tetragonal ZnSnAs$_{2}$(100) on orthorhombic NiSi(111) was studied in ML-r²SCAN+rVV10 (remark: this method failed a lab check), where its ideal work of separation (W$_{sep}$) equals 2.0 J m-2.
Within ML-r²SCAN+rVV10, cubic ThN(100) on HfO$_{2}$(011) (Pbca), lattice match 2 (remark: this method failed a lab check) is found to have an ideal work of separation (W$_{sep}$) of 1.8 J m-2.
rhombohedral Al$_{4}$C$_{3}$(0001) on β-ZrMo$_{2}$O$_{8}$(20-1) was studied in ML-r²SCAN+rVV10 (remark: this method failed a lab check), where its ideal work of separation (W$_{sep}$) equals 1.0 J m-2.
Within ML-r²SCAN+rVV10, tetragonal CuGaS$_{2}$(110) on cubic ZrO$_{2}$(111) (remark: this method failed a lab check) is found to have an ideal work of separation (W$_{sep}$) of 0.8 J m-2.
P63/mmc Zr(0001) on Pmc21 AlGaN2(010) [wurtzite (10-10)] was studied in ML-r²SCAN+rVV10 (remark: this method failed a lab check), where its ideal work of separation (W$_{sep}$) equals 3.5 J m-2.
Within ML-r²SCAN+rVV10, δ-Ni$_{2}$Si(100) on β-Ag$_{2}$MoO$_{4}$(111) (remark: this method failed a lab check) is found to have an ideal work of separation (W$_{sep}$) of 2.1 J m-2.
Within ML-r²SCAN+rVV10, tetragonal BiOBr(001) on monoclinic ZrO$_{2}$(11-1) (remark: this method failed a lab check) is found to have an ideal work of separation (W$_{sep}$) of 0.3 J m-2.
Within ML-r²SCAN+rVV10, hexagonal LaCu$_{2}$(10-11) on cubic SiC$_{2}$N$_{4}$(111) (remark: this method failed a lab check) is found to have an ideal work of separation (W$_{sep}$) of 1.6 J m-2.